According to ML-r²SCAN, 53.8Y2O3-36.9MgO-9.2SiO2 glass (mol%) (remark: a learned potential made the glass) has a static dielectric constant of 16.3. According to ML-RPBE, the (11-20) surface of Zn2In3Ga3Co4 (R3c) has an adsorption energy of N by RPBE of 0.10 eV. At the ML-r²SCAN level, the Ba-Pd-Cu compound Ba3Pd2Cu2 (C2/m, No. 12) shows a formation energy of -0.30 eV/atom. At the ML-r²SCAN level, RbNaLiTlF6 (P2_1, No. 4) (T/K = 300) shows an isotopically pure lattice thermal conductivity of 0.81 W/(m K).